Machine-learning estimates, not calculations

ScAs (100) [Fm3̄m]/HoTl (111) [Pm3̄m] was studied in estimated r2SCAN+rVV10, where its work of separation equals 1.37 J/m².